Approximate values from a learned model for materials that may not exist.

ML-DFT-r2SCAN gives MgTl8Au2 [P-43m] a permittivity at 633 nm (ε1) of -23.6.
ML-DFT-r2SCAN gives V11TiB8 [P2/m] a permittivity at 633 nm (ε1) of 4.8.
ML-DFT-r2SCAN predicts that Mo2Cu2Pt [C2/c] has a permittivity at 633 nm (ε1) of 2.5.
ML-DFT-r2SCAN gives W$_{2}$Ru$_{5}$Ir intermetallic [Amm2] a permittivity at 633 nm (ε1) of 12.4.
ML-r²SCAN+rVV10 predicts that La$_{4}$GeTeSe$_{2}$ [P2/m] has a permittivity at 633 nm (ε1) of 4.1.
ML-DFT-r2SCAN predicts that Ir$_{2}$InSn intermetallic [Pmmn] has a permittivity at 633 nm (ε1) of -3.1.
ML-DFT-r2SCAN gives Zr$_{3}$PdGa$_{2}$ intermetallic [P$\bar{3}$1m] a permittivity at 633 nm (ε1) of 0.1.
ML-DFT-r2SCAN gives Sr2ZrCu2Si4Au [Cmmm] a permittivity at 633 nm (ε1) of 4.0.
ML-DFT-r2SCAN predicts that YInPdP (yttrium indium palladium phosphide) [P4/nmm] has a permittivity at 633 nm (ε1) of 0.9.
ML-DFT-r2SCAN predicts that ThIr$_{2}$Ge$_{2}$ (thorium iridium germanide) [P4/nmm] has a permittivity at 633 nm (ε1) of 5.0.
ML-DFT-r2SCAN gives Sc$_{8}$Sn$_{15}$As$_{14}$S$_{9}$ [C2/m] a permittivity at 633 nm (ε1) of 13.3.
ML-DFT-r2SCAN gives LaPdCuAu [R3m] a permittivity at 633 nm (ε1) of -3.6.